## amorphous Si0.64La0.19Al0.17Ox
an ML model of a learned potential results
dens.: 3.12 g/cm^3

## Ru2SnSi in Pmmn
ML-r²SCAN results
free-carrier plasma frequency: 4.51 eV